ML-HSE gives the (010) monoclinic Li$_5$TiP$_3$ surface (space group C2/c, No. 15) (from the bulk band edges) an ionisation energy of 4.36 eV.